Machine-learning estimates for real and hypothetical materials

When trigonal ordered W₀.₂₅Mo₀.₇₅SeO (P3m1, No. 156) is calculated with ML-r2SCAN+rVV10 and r2SCAN, the polaron-renormalized electron effective mass is 0.79 m_0.

When monoclinic LaScH₆C₃ (C2/c, No. 15) is calculated with ML-DFT (r2SCAN), the polaron-renormalized electron effective mass is 1.97 m_0.